# Approximate values from a learned model for possibly hypothetical materials

monoclinic AgLi$_5$Se$_3$ (space group C2/c) by ML-r2SCAN + SOC => spin splitting ΔE$_{VB}$ 0.00 meV
Be7HgPo4Te4 (space group C2) by ML-r2SCAN + SOC => spin splitting ΔE$_{VB}$ 0.14 meV
monoclinic Ge$_{10}$SbH$_{14}$C$_5$Cl (space group Cc) by ML-r2SCAN + SOC => spin splitting ΔE$_{VB}$ 11.76 meV
Na2Li4Hf2OsCl18 (space group P31m) by ML-r2SCAN + SOC => spin splitting ΔE$_{VB}$ 1.20 meV
Cs2S4IBrO16 (space group P-1) by ML-r2SCAN + SOC => spin splitting ΔE$_{VB}$ 0.00 meV
triclinic N$_9$H$_{16}$B$_9$MnS$_2$ (space group P$\bar{1}$) by ML-r2SCAN + SOC => spin splitting ΔE$_{VB}$ 0.00 meV
C4H7GaO2S2 (space group Fdd2) by ML-r2SCAN + SOC => spin splitting ΔE$_{VB}$ 0.06 meV
tetragonal Al$_2$SeS$_4$ (space group I4/m) by ML-r2SCAN + SOC => spin splitting ΔE$_{VB}$ 0.00 meV
K2HgSnF8 (space group P2/m) by ML-r2SCAN + SOC => spin splitting ΔE$_{VB}$ 0.00 meV
triclinic Zn$_3$GeSi$_2$O$_9$ (space group P$\bar{1}$) by ML-r2SCAN + SOC => spin splitting ΔE$_{VB}$ 0.00 meV
RbYSeS (space group P63mc) by ML-r2SCAN + SOC => spin splitting ΔE$_{VB}$ 0.02 meV
orthorhombic Ga$_5$As$_3$Se$_3$ (space group Pmm2) by ML-r2SCAN + SOC => spin splitting ΔE$_{VB}$ 0.07 meV